Calculated results with some random noise added

[approximate HSE06] wurtzite GaN, In atom occupying a Ga site next to a N_i interstitial: distance of the +1/0 level below the conduction band = 1.51 eV
[approximate HSE06] monoclinic HfO2, substitutional Lu on the Hf site as a nearest neighbour of the Ba_Hf substitutional defect (remark: the host may rearrange around Ba_Hf–Lu_Hf(0); the host may rearrange around Ba_Hf–Lu_Hf(-1)): depth of the 0/-1 level below the CBM = 4.71 eV
[approximate HSE06] 4H-SiC, Cl on C's site next to interstitial F: depth of the +1/0 level below the CBM = 0.64 eV
[approximate HSE06] α-Al2O3, substitutional N on the O site immediately neighbouring N at a site normally held by O (remark: N_O–N_O(+4) may not be converged; the host may rearrange around N_O–N_O(+3); the host may rearrange around N_O–N_O(+4)): distance of the +4/+3 level below the conduction band = 7.79 eV